Machine-learning estimates, not calculations

ML-predicted HSE06 predicts that Sn_Al-Ni_Al in wurtzite AlN has a binding energy (positive if they attract) (Fermi level at mid-gap) of 0.54 eV.
ML-predicted HSE06 predicts that Sn on Si's site next to Y on Si's site in ZrSiO4 (space group I41/amd) has a binding energy (positive if they attract) (Sn_Si(0) + Y_Si(0) → Sn_Si–Y_Si(0)) of 0.09 eV.